Calculated results with some random noise added

At the approximate HSE06 level, Ba on the Hf site paired with Al on the Hf site in m-HfO<sub>2</sub> (remark: the host may rearrange around Al_Hf–Ba_Hf(0); the host may rearrange around Al_Hf(+1); the host may rearrange around Ba_Hf(+1); a lower state of Ba_Hf(+1) may be missing) shows a complex binding energy (isolated defects minus complex) for Fermi level at the host's own trapped hole's level of 0.69 eV. According to approximate HSE06, an O vacancy in MgO has a transition level ε(+2/+1) measured from the VBM of 2.78 eV. According to approximate HSE06, F in an interstitial position paired with a Si vacancy in 4H-SiC (remark: v_Si–F_i can rearrange into a lower defect) has a transition level ε(−2/−3) measured from the VBM of 2.85 eV. According to approximate HSE06, Mg on the Ti site paired with Al on the Ti site in anatase (TiO<sub>2</sub>) (remark: the host may rearrange around Al_Ti–Mg_Ti(+1); a lower state of Al_Ti–Mg_Ti(+1) may be missing; the host may rearrange around Al_Ti–Mg_Ti(0)) has a transition level ε(+1/0) measured from the VBM of 0.62 eV. According to approximate HSE06, the B–vacancy pair in diamond (C) has a transition level ε(0/−1) measured from the VBM of 2.03 eV. According to approximate HSE06, Mg on the Hf site paired with Ga on the Hf site in HfZrO<sub>4</sub> in Pc (chemically ordered alloy) (remark: the host may rearrange around Ga_Hf–Mg_Hf(-1)) has a transition level ε(−1/−3) measured from the VBM of 1.43 eV. At the approximate HSE06 level, Ti on the Al site paired with Mg on the Al site in α-Al<sub>2</sub>O<sub>3</sub> in R-3c shows a complex binding energy (isolated defects minus complex) for (Mg<sub>Al</sub>-Ti<sub>Al</sub>)′′ formed from Mg<sub>Al</sub>′ + Ti<sub>Al</sub>′ of -0.49 eV. At the approximate HSE06 level, Nb on the Mo site paired with F on the S site in molybdenite (MoS<sub>2</sub>) in P6<sub>3</sub>/mmc shows a complex binding energy (isolated defects minus complex) for Fermi energy at mid-gap of 1.08 eV. At the approximate HSE06 level, Si on the Ga site paired with Mn on the Ga site in GaN shows a complex binding energy (isolated defects minus complex) for neutral pair from neutral constituents of 2.3 eV. According to approximate r2SCAN, migration of the Se<sub>S</sub>–V<sub>S</sub> pair in zinc-blende ZnS (charge state +2) has an E<sub>m</sub> (3D) of 2.02 eV. According to approximate HSE06, Mo migration by the interstitial mechanism in AlN in P63mc (wurtzite, charge +2, unpaired electrons: 2) has an E<sub>mig</sub> within the (0 0 1) plane of 2.24 eV. At the approximate HSE06 level, C on As's site next to a vacancy of Al in zinc-blende AlAs in F-43m (remark: C_As–v_Al can rearrange into a lower defect; v_Al can rearrange into a lower defect) shows a complex binding energy (isolated defects minus complex) for (C<sub>As</sub>-V<sub>Al</sub>)′′ formed from C<sub>As</sub>′ + V<sub>Al</sub>′ of -0.72 eV. According to approximate HSE06, P on Si's site next to interstitial H in α-quartz SiO2 in P3221 (remark: the host may rearrange around P_Si–H_i(-2)) has a transition level ε(0/−2) measured from the VBM of 6.83 eV. According to approximate HSE06, Sn on Si's site next to interstitial Cl in diamond cubic Si in Fd-3m (remark: Sn_Si–Cl_i(+1) is lower with its parts further apart) has a transition level ε(+1/0) measured down from the CBM of -0.2 eV. According to approximate HSE06, H in an interstitial position paired with Cl on the Se site in 2H-WSe<sub>2</sub> in P6<sub>3</sub>/mmc has a transition level ε(+2/+1) measured from the VBM of 1 eV. At the approximate r2SCAN level, Au migration by the interstitial mechanism in BN in P63/mmc (hexagonal, charge +1) shows an E<sub>mig</sub> within the (0 0 1) plane of 0.3 eV. According to approximate HSE06, Si on the Al site paired with Mg on the Al site in rhombohedral perovskite LaAlO<sub>3</sub> has a complex binding energy (isolated defects minus complex) for (Mg<sub>Al</sub>-Si<sub>Al</sub>)<sup>•</sup> formed from Mg<sub>Al</sub><sup>×</sup> + Si<sub>Al</sub><sup>•</sup> of 0.01 eV. According to approximate HSE06, a Ge vacancy paired with Sn on the Ge site in zinc-blende SiGe in F-43m (chemically ordered alloy) (remark: Sn_Ge–v_Ge(0) can rearrange into a lower defect; Sn_Ge(0) can rearrange into a lower defect; v_Ge(0) can rearrange into a lower defect) has a complex binding energy (isolated defects minus complex) for neutral pair from neutral constituents of -0.34 eV. According to approximate HSE06, H in an interstitial position paired with W on the In site in bixbyite In<sub>2</sub>O<sub>3</sub> in Ia-3 has a complex binding energy (isolated defects minus complex) for (W<sub>In</sub>-H<sub>i</sub>)<sup>••••</sup> formed from W<sub>In</sub><sup>•••</sup> + H<sub>i</sub><sup>•</sup> of -1.07 eV. According to approximate r2SCAN, migration of the Sc<sub>Zn</sub>–V<sub>Zn</sub> pair in ZnTe (charge state -1) has an E<sub>m</sub> (3D) of 1.28 eV. According to approximate HSE06, W interstitial migration in fluorite-type CaF<sub>2</sub> (charge state +2) (remark: 4 of the search's elastic bands or relaxations gave no result, which could hide a lower path; r2SCAN's barrier changed by -0.58 eV from the smaller supercell to the larger, so it may not be converged in the cell's size; The program warned of excitonic_instability at the lowest form or on the highest hop, so an electronic state may not be the lowest; At the highest saddle the closed shell isn't the lowest electronic state) has an E<sub>m</sub> (3D) of 3.54 eV. At the approximate r2SCAN level, Zr interstitial migration in rutile GeO<sub>2</sub> (charge state +4) (remark: In r2SCAN a form with the displaced host atom further from the guest, or the host further rearranged, lies up to 0.6 eV below the lowest compact form) shows an E<sub>m</sub> (3D) of 1.99 eV. According to approximate r2SCAN, migration of the P<sub>N</sub>–V<sub>N</sub> pair in β-Si<sub>3</sub>N<sub>4</sub> (charge state +1) (remark: At the highest saddle the closed shell isn't the lowest electronic state) has a migration barrier along [0 0 1] of 5.07 eV. At the approximate r2SCAN level, P migration by the interstitial mechanism in La2O3 in P-3m1 (hexagonal, charge +5) (remark: The lowest form's or the saddle's largest moves, in the smaller cell and then in HSE06, add up to over 0.8 Å, so HSE06's value is less sure) shows an E<sub>mig</sub> within the (0 0 1) plane of 2.99 eV. At the approximate HSE06 level, Co interstitial migration in bulk 2H-WS<sub>2</sub> (charge state 0, unpaired electrons: 1) shows an E<sub>mig</sub> within the (0 0 1) plane of 0.5 eV. At the approximate HSE06 level, N on the O site paired with F on the O site in beta-Ga<sub>2</sub>O<sub>3</sub> in C2/m shows a transition level ε(+1/0) measured from the VBM of 1.82 eV. At the approximate r2SCAN level, Hf interstitial migration in ZnSe (charge state +2) shows an E<sub>m</sub> (3D) of 0.67 eV. At the approximate r2SCAN level, F migration by the interstitial mechanism in ZnO in P63mc (wurtzite, charge -1) shows an E<sub>mig</sub> within the (0 0 1) plane of 0.64 eV. According to approximate HSE06, La interstitial migration in InP (charge state +3) has an E<sub>m</sub> (3D) of 1.47 eV. At the approximate HSE06 level, Li interstitial migration in bixbyite Y<sub>2</sub>O<sub>3</sub> (charge state +1) shows an E<sub>m</sub> (3D) of 0.58 eV.